Estimated by a model fitted to DFT

According to ML-predicted r2SCAN+rVV10, the rock-salt ThSe(100)/cubic Ir3Ge7(110) interface has an interfacial work of separation of 2.07 J/m².
According to ML-predicted r2SCAN+rVV10, the Mn5Si3-type Y5Si3(0001)/anti-ThCr2Si2-type La2BiO2(101) interface has an interfacial work of separation of 2.13 J/m².
According to ML-predicted r2SCAN+rVV10, the hexagonal Mg(0001)/δ-ZnCl2(100) interface (remark: this method failed a lab check: work of separation) has an interfacial work of separation of 0.67 J/m².
According to ML-predicted r2SCAN+rVV10, the trigonal AgScSe2(10-10)/orthorhombic BaZnOS(001) interface has an interfacial work of separation of 0.89 J/m².